* Ag2La3Zn in No. 123, (105) face: ML-r²SCAN surface energy γ 0.86 J m-2
* Br6Cl2Rb3Tl in No. 12: ML-r²SCAN+rVV10 predicted VBM–CBM gap 1.31 eV
* InPdSn in No. 69: ML-r²SCAN predicted VBM–CBM gap 0.00 eV
* CeK3La2Se6 in No. 12: ML-r²SCAN+rVV10 predicted VBM–CBM gap 1.03 eV
* CoGe2RhZn2 in No. 72: ML-r²SCAN E_f -0.17 eV atom⁻¹
* Cs3H7Si in No. 143: ML-r²SCAN hole mass 2.92 m0
* fcc Cr, dilute Se dopant: ML-r²SCAN enthalpy of solution from the pure element 1.43 eV
* Ba12Ir17Mg3Ta2 in No. 117, barium–magnesium anti-site defect pair, charge: 0: ML-r²SCAN E_f (close antisite pair) 1.53 eV